formula; symmetry; method; remark; result
CaLaDyGe; F4̄3m, No. 216; ML-r2SCAN; -; ħω_p (intraband, unscreened) 3.21 eV
SrCa₂LaCu; P1, No. 1; ML-r2SCAN; -; reflectance at 550 nm 62.6 %
Sb₄₁Al₁₅Se₄₄ glass; -; ML-r²SCAN+rVV10; a learned potential made the glass; average atomic coordination 3.0
La₂MgPt₃As₄; P4̄m2, No. 115; ML-r2SCAN; -; DOS at the Fermi level (SOC included) 0.277 per eV per atom
Te(101̄0) (P3₁21) on MgSc₂S₄(110) (Fd3̄m); -; ML-r²SCAN+rVV10 with HSE06 band edges; -; CBO (Te − MgSc₂S₄) -0.46 eV
F-43m BN(110) on Pbca ZnAs(100); -; ML-r²SCAN+rVV10 with HSE06 band edges; -; CBO (BN − ZnAs) 2.20 eV
Ca₂HfTiAs₄; P2/m, No. 10; ML-r2SCAN; -; transverse acoustic velocity 2.99 km s⁻¹
Ba₂Ca₂LaBiTe₆; Pnma, No. 62; ML-r²SCAN+rVV10 shifted to the HSE06 gap; -; predicted onset–gap separation (E_onset − E_gap) 0.386 eV